Estimates for ideal, clean interfaces

compound, theory, remark, work of separation [J/m2]
Fm-3m Al(110) on R-3c Ni3C(01-12), surrogate r²SCAN+rVV10, -, 4.26
tetragonal dinickel boride (101)/trigonal lanthanum oxysulfide (01-11), surrogate r²SCAN+rVV10, this method failed a lab check: work of separation, 1.8